Machine-learning estimates, not calculations

surrogate hybrid DFT (HSE06) predicts that the N-Sc pair (N$_\text{O}$–Sc$_\text{Hf}$) in monoclinic hafnium oxide has a pairing energy (isolated defects minus complex) for N$_\text{O}^{2+}$ + Sc$_\text{Hf}^{-}$ -> (N$_\text{O}$-Sc$_\text{Hf}$)$^{+}$ of 0.81 eV.